Neural-network predictions for possibly hypothetical materials (not simulated directly)

## Ta2Pd3Se8 [Pbam], interstitial Pd, in the growth that favours it most
ML-r²SCAN with HSE06 band edges results
remark: further charges may be stable
formation energy with Fermi level in mid gap: 0.60 eV

## Si2ON2 [P31m], oxygen-on-nitrogen antisite defect
an ML model of the study of a defect (r²SCAN, against HSE06's band edges) results
remark: further charges may be stable
defect's formation energy in mid-gap, under the growth that favours it: 1.22 eV

## Zn3CdSe4 [P-43m], oxygen interstitial
an ML model of the study of a defect (r²SCAN, against HSE06's band edges) results
remark: further charges may be stable
defect's formation energy in mid-gap, under the growth that favours it: 1.82 eV

## SnIn2ZnP4 [I-42m], oxygen-on-phosphorus substitution, in the growth that favours it most
ML-r²SCAN with HSE06 band edges results
remark: further charges may be stable
formation energy with Fermi level in mid gap: 1.77 eV

## Cr4AgTl3O14 [C2/c], missing chromium atom, in the growth that favours it most
ML-r²SCAN with HSE06 band edges results
remark: further charges may be stable
formation energy with Fermi level in mid gap: 3.70 eV

## Ta2LiNaS4 [P-3m1], lithium-on-tantalum antisite defect, in the growth that favours it most
ML-r²SCAN with HSE06 band edges results
remark: further charges may be stable
formation energy with Fermi level in mid gap: 1.48 eV

## CuFe2InSe4 [I-42m], In vacancy, in the growth that favours it most
ML-r²SCAN with HSE06 band edges results
remark: further charges may be stable
formation energy with Fermi level in mid gap: 0.88 eV